KZnBiTe3 [Cmcm], (010) surface / ML-r²SCAN / ionization potential 3.63 eV
TiNb2Sn [C2/m] / ML-r²SCAN / shear elastic modulus 48.3 GPa
CaHf(CN2)3 [R3c] / ML-HSE / formation energy per atom -0.65 eV per atom
Fe3Ga [I4/mmm], (110) surface / ML-r2SCAN+rVV10 / γ_surf 2.39 J m-2